Surrogate-model predictions

When the complex formed by Cl at an interstitial site and C at an interstitial site (Cl<sub>i</sub>–C<sub>i</sub>) in beta-Ga<sub>2</sub>O<sub>3</sub> is calculated with ML-HSE06, the pair binding energy (Fermi level at the host's own trapped hole's level, positive means attraction) is -0.23 eV.
When the complex formed by K at an interstitial site and Mn at the Hf position (K<sub>i</sub>–Mn<sub>Hf</sub>) in HfO<sub>2</sub> (Pca2<sub>1</sub>, No. 29) is calculated with ML-predicted HSE06, the pair binding energy (neutral pair from neutral constituents, positive means attraction) is 4.26 eV.
We ran ML-HSE06 on Mn on Al's site next to a vacancy of N in wurtzite AlN (P63mc) and found that its pair binding energy (Mn<sub>Al</sub>[+1] + Vac<sub>N</sub>[+2] → (Mn<sub>Al</sub>-Vac<sub>N</sub>)[+3], positive means attraction) is 0.35 eV.
When the complex formed by H at an interstitial site and Be at the Si position (H<sub>i</sub>–Be<sub>Si</sub>) in zinc blende SiGe (ordered arrangement of the alloy atoms) is calculated with estimated HSE06, the pair binding energy (neutral pair from neutral constituents, positive means attraction) is 2.04 eV.
We ran ML-estimated HSE06 on the complex formed by an As vacancy defect and P at the Ga position (Vac<sub>As</sub>–P<sub>Ga</sub>) in zinc blende GaAs and found that its pair binding energy (P<sub>Ga</sub>[0] + Vac<sub>As</sub>[-1] → (P<sub>Ga</sub>-Vac<sub>As</sub>)[-1], positive means attraction) is 1.29 eV.
We ran surrogate HSE06 on I on C's site next to Sn on C's site in 4H-SiC (P63mc) and found that its pair binding energy (neutral pair from neutral constituents, positive means attraction) is -0.01 eV.
We ran surrogate HSE06 on the complex formed by Mn at an interstitial site and substitutional Bi (Mn<sub>i</sub>–Bi<sub>Si</sub>) in c-Si and found that its pair binding energy (Bi<sub>Si</sub>[+1] + Mn<sub>i</sub>[0] → (Bi<sub>Si</sub>-Mn<sub>i</sub>)[+1], positive means attraction) is 0.17 eV.
We ran ML-estimated HSE06 on the complex formed by Be at an interstitial site and Ta at the Hf position (Be<sub>i</sub>–Ta<sub>Hf</sub>) in HfZrO<sub>4</sub> (Pc, No. 7) (ordered arrangement of the alloy atoms) and found that its pair binding energy (Fermi energy at the conduction band edge, positive means attraction) is 0.33 eV.
When the complex formed by Ge at the Mg position and Ca at the Mg position (Ge<sub>Mg</sub>–Ca<sub>Mg</sub>) in periclase (MgO) is calculated with estimated HSE06, the pair binding energy (Ca<sub>Mg</sub>[0] + Ge<sub>Mg</sub>[+2] → (Ca<sub>Mg</sub>-Ge<sub>Mg</sub>)[+2], positive means attraction) is 0.11 eV.
We ran surrogate HSE06 on the complex formed by Te at the O position and Hf at the Al position (Te<sub>O</sub>–Hf<sub>Al</sub>) in sapphire (Al<sub>2</sub>O<sub>3</sub>) and found that its pair binding energy (Hf<sub>Al</sub>[-1] + Te<sub>O</sub>[0] → (Hf<sub>Al</sub>-Te<sub>O</sub>)[-1], positive means attraction) is 1.12 eV.
When the complex formed by H at an interstitial site and P at the Sb position (H<sub>i</sub>–P<sub>Sb</sub>) in zinc blende GaSb is calculated with ML-estimated HSE06, the pair binding energy (P<sub>Sb</sub>[0] + H<sub>i</sub>[-1] → (P<sub>Sb</sub>-H<sub>i</sub>)[-1], positive means attraction) is 0.67 eV.
When the complex formed by Co at an interstitial site and S at the O position (Co<sub>i</sub>–S<sub>O</sub>) in B4 ZnO is calculated with ML-predicted HSE06, the pair binding energy (Fermi energy at the valence band edge, positive means attraction) is 0 eV.